Estimates for ideal, clean interfaces

{"compound": "rock-salt LiF (100) with a tetragonal BaMoO4 (001) overlayer", "method": "estimated r²SCAN+rVV10", "work per unit area to separate the interface into two free surfaces [J m⁻²]": 0.46}
{"compound": "rhombohedral Ni3Se2 (10-11) with a fcc Pt (100) overlayer", "method": "estimated r²SCAN+rVV10", "work per unit area to separate the interface into two free surfaces [J m⁻²]": 2.51}
{"compound": "Pm-3m TaIr3(100) on Fdd2 Sr3P4(100)", "method": "estimated r²SCAN+rVV10", "remark": "this method failed a lab check: work of separation", "work per unit area to separate the interface into two free surfaces [J m⁻²]": 3.74}
{"compound": "Fm-3m ScSb(100) on I-4 BPO4(100)", "method": "estimated r²SCAN+rVV10", "remark": "this method failed a lab check: work of separation", "work per unit area to separate the interface into two free surfaces [J m⁻²]": 0.45}